Compound, Space group, Functional, Remark, Result
Cu₃Lu/amorphous HfSiO₄, -, ML-DFT-r2SCAN, a learned potential made the glass; this method failed a lab check, effective work function (EWF) 3.85 eV
LiAgSiTe3, Cc, ML-DFT-HSE06, -, predicted band gap 1.75 eV